Throughout this document, values are a machine-learned model's estimates of what the named functional would produce, not calculations or measurements. Some random noise has been added.

The ML-HSE06 data give the pairing energy (positive = bound) for neutral defects for a complex of substitutional Co and interstitial vanadium in diamond-cubic germanium (No. 227) as 2.2 eV.
We report the ML-HSE06 neutral-pair binding energy (positive when the pair is more stable than its separate neutral parts) for a single As atom replacing S in the first coordination shell of one Pd atom in place of a host W atom in monolayer WS2 as 1.59 eV.
Going by ML-r2SCAN, the bulk-to-interface segregation energy for the Mg_Si substitutional defect at an interface site in the PdGe/Si(001) stack (remark: an idealized interface) should be -2.75 eV.
Turning to the selenium–sodium complex (Se_Ge–Na_i) in zinc-blende SiGe (an ordered alloy), the ML-HSE06 binding energy Eb (> 0 is attractive) for neutral pair from neutral constituents amounts to 0.1 eV.
For reference, the ML-r2SCAN interfacial work of separation for the Al(111)/C49-structured HfSi2(101) interface with 0.95 ML of Cl (remark: not checked against measurements) is about 0.7 J m-2.
At the ML-r2SCAN+rVV10 level, the work of adhesion (energy per area to part the interface into relaxed surfaces, leaving the impurity where the energy is lower) for a layer of Re(0001) on a substrate of tugarinovite-structured MoO2(010) with F at 8.7 atoms per nm² sandwiched between them (remark: this method has passed no lab check, and failed one on pairs that react) is about 2.2 J m-2.
The ML-r2SCAN+rVV10 prediction for the work of separation after relaxation of Pt(001) bonded to O-terminated delafossite-structured PdCoO2(0001) with O at an areal density of 6.1 nm^-2 in between (remark: this method has passed no lab check, and failed one on pairs that react) is about 0.80 J m-2.
The predicted binding energy of the complex (energy released on pairing) for neutral pair from neutral constituents for the H_{As}–B_{i} center in zinc-blende AlAs, using ML-HSE06, is about 4.80 eV.
For a system consisting of NiGa on Si(001) with the Zn_Si substitutional defect at the interface (remark: an idealized interface), the ML-r2SCAN segregation energy (best interface site versus semiconductor bulk, negative values favour pile-up) is -1.8 eV.
